Output of a DFT surrogate for real and hypothetical materials (not calculations):

| crystal | space group | method | remark | result |
|---|---|---|---|---|
| In3Al on amorphous Al2O3 | - | ML-r²SCAN | a learned potential made the glass; this method failed a lab check | effective metal work function 3.86 eV |
| Ca$_{2}$Ge(011)/Sc$_{2}$S$_{3}$(001) heterojunction | - | ML-r2SCAN+rVV10 with HSE06 band edges | - | valence band offset ΔE$_{v}$ (positive if lower in the substrate) 1.86 eV |
| hexagonal CaSn$_{2}$P$_{2}$(10$\bar{1}$0) surface | #194 | ML-r2SCAN+rVV10 | - | surface energy σ 0.78 J/m^2 |
| CaZnAsF | P4/nmm | ML-r²SCAN | - | effective mass of electrons 0.30 mₑ |
| trigonal Pd(YF$_{4}$)F(10$\bar{1}$0) surface | #157 | ML-r²SCAN | - | valence band maximum below the vacuum level 7.34 eV |
| a-(Al$_{0.85}$Sc$_{0.15}$)$_{2}$O$_{3}$ | - | ML-HSE | a learned potential made the glass | estimated E$_{g}$ (with band tails) 5.33 eV |
| C3H5KO4 | P-4m2 | ML-r2SCAN+rVV10 | - | formation energy from the elements -0.93 eV/atom |
| Ta(110) on HfC(001) (rock salt structure) | - | ML-r2SCAN+rVV10 | this method failed a lab check | work of separation W$_{sep}$ 3.47 J/m^2 |